Estimates, from a fitted model

For each compound: ML-estimated band gap [electronvolts]; ML-estimated melting point [kelvins]; ML-estimated bulk modulus [GPa]
Na2Y4Ni2Pd3S14 = 1.01 1238 64
Cl2Hg2I4Na2ORb2 = 2.97 619 15.3
Fm-3m Rb2SnI1.5Cl4.5 = 2.69 725 11.9
Mg3Si2Se2 = 1.68 1333 56
AgScS2 = 2.07 1510 69
CsSmCd0.96Sr0.04Se3 = 2.47 1405 24.4
P-1 Ag7In3Se4.8O3.2 = 1.17 1029 53
P21/m Ir2PtSe5 = 0.71 1447 87